Estimated by a model fitted to DFT

ML-predicted r2SCAN+rVV10 predicts that the I41/amd Sn(110)/P-3m1 Co2AlSi2(01-11) interface has a work of separation of 1.93 J/m². ML-predicted r2SCAN+rVV10 predicts that the Cmcm YGe3(001)/Fm-3m Co2MnSi(111) interface has a work of separation of 3.74 J/m².